ML estimates for real and hypothetical materials (not calculations):

[ML-r2SCAN] Ti2CuAu2 (C2/m): plasma energy = 2.6 eV
[ML-r2SCAN] orthorhombic AlCo2Sc2 (Immm): plasma energy = 3.2 eV
[ML-r2SCAN, from the Fermi surface] rhombohedral Pt2Sc3Zn3 (R32): average plasma frequency ωp = 3.2 eV
[ML-r2SCAN, from the Fermi surface] Ba2PdCu2 (C2/m): average plasma frequency ωp = 2.8 eV
[ML-r2SCAN] Nb2Cu2B (Cm): plasma energy = 3.4 eV
[ML-r2SCAN] hexagonal Hf3N3Y (P6/mmm): plasma energy = 3.3 eV
[ML-r2SCAN] tetragonal Ni2Sn2Sr (P4/nmm): plasma energy = 4.5 eV
[ML-r2SCAN] tetragonal GeIrRh14 (P4/mmm): plasma energy = 5.4 eV
[ML-r2SCAN] Y5Ni2Ir (I4/mcm): plasma energy = 2.2 eV
[ML-r2SCAN] orthorhombic Au8Ni3Rh9V4 (Immm): plasma energy = 3.2 eV
[ML-r2SCAN] monoclinic Ga3GeMg (P2_1/c): plasma energy = 4.0 eV
[ML-r2SCAN] tetragonal Au2Mg6NTh (P4/mmm): plasma energy = 4.3 eV
[ML-r2SCAN] monoclinic Au2CuGa16In2Ti4 (P2_1/m): plasma energy = 3.1 eV
[ML-r2SCAN] monoclinic La4PPd3S9 (Pm): plasma energy = 1.6 eV
[ML-r2SCAN] Y3MgAg3Zn2 (Amm2): plasma energy = 3.9 eV
[ML-r2SCAN] cubic B2In3Ir12Ta (Pn-3m): plasma energy = 3.2 eV